Machine-learning estimates for known or invented materials (not calculations):

## orthorhombic Cu₃Co₂La₃ (Cmcm)
ML-r2SCAN meta-GGA results
interband part of Im ε(ω) at a photon energy of 1.25 eV: 35